Surrogate-model predictions for known or invented materials.

Task: estimate the ML-r2SCAN result for AgMgO2 (space group Cmmm).
Answer: vib. free energy (298 K) 29 meV per atom